Estimates for ideal, clean interfaces

We ran ML-r²SCAN+rVV10 on Li3TaO4(001) [C2/c] deposited on SiSe2(010) [Ibam] and found that its ideal work of separation (W_sep) is 0.31 J/m^2.
When Ni(110) [Fm-3m] deposited on FeSi(110) [P213] is calculated with ML-r²SCAN+rVV10 (remark: this method failed a lab check: work of separation), the ideal work of separation (W_sep) is 4.43 J/m^2.
We ran ML-r²SCAN+rVV10 on Pm-3m BaMoO3(111) on P63/mmc TaS2(0001) and found that its ideal work of separation (W_sep) is 2.87 J/m^2.
When CaS(100) [Fm-3m] deposited on FeP2(010) [Pnnm] is calculated with ML-r²SCAN+rVV10, the ideal work of separation (W_sep) is 0.47 J/m^2.
We ran ML-r²SCAN+rVV10 on RhTe(10-11) [P63/mmc] deposited on Ta2Se3(10-1) [P21/m] and found that its ideal work of separation (W_sep) is 0.72 J/m^2.
We ran ML-r²SCAN+rVV10 on Ir2P(111) [Fm-3m] deposited on NiS(02-21) [R3m] and found that its ideal work of separation (W_sep) is 2.43 J/m^2.
When I4/mcm CuAl2(101) on C2/m NbSb2(10-1) is calculated with ML-r²SCAN+rVV10, the ideal work of separation (W_sep) is 1.43 J/m^2.
When Ag2BaGeS4(001) [I-42m] deposited on YPtSb(100) [F-43m] is calculated with ML-r²SCAN+rVV10, the ideal work of separation (W_sep) is 1.28 J/m^2.
We ran ML-r²SCAN+rVV10 on Zr5Al3C(10-10) [P63/mcm] deposited on Cr3C2(001) [Pnma] and found that its ideal work of separation (W_sep) is 3.96 J/m^2.
We ran ML-r²SCAN+rVV10 on Pm-3n V3Ge(100) on Fm-3m Co(111) and found that its ideal work of separation (W_sep) is 4.32 J/m^2.
We ran ML-r²SCAN+rVV10 on P-6m2 WN(10-10) on Fd-3m NdPt2(111) and found that its ideal work of separation (W_sep) is 2.4 J/m^2.
We ran ML-r²SCAN+rVV10 on W(110) [Pm-3n] deposited on Ba3MgNb2O9(11-20) [P-3m1] (remark: this method failed a lab check: work of separation) and found that its ideal work of separation (W_sep) is 1.91 J/m^2.
We ran ML-r²SCAN+rVV10 on the Ti(0001)/MoSi2(001) interface (remark: this method has passed no lab check, and failed one on pairs that react) and found that its separation work is 4.63 J/m^2.
We ran ML-r²SCAN+rVV10 on Zr5Te6(11-20) [P-3m1] deposited on Nb3Si2(100) [P4/mbm] and found that its ideal work of separation (W_sep) is 3.27 J/m^2.
When Pt(110) [Fm-3m] deposited on PdGa(100) [P213] is calculated with ML-r²SCAN+rVV10, the ideal work of separation (W_sep) is 3.74 J/m^2.
We ran ML-r²SCAN+rVV10 on V2AlC(0001) [P63/mmc] deposited on Si(111) [Fd-3m] (remark: this method failed a lab check: work of separation) and found that its ideal work of separation (W_sep) is 3.95 J/m^2.